Estimates for ideal, clean interfaces

At the ML-estimated r²SCAN+rVV10 level, a film of cubic VTc (111) on cubic Nb3Au (100) shows a work of separation of 5.1 J/m².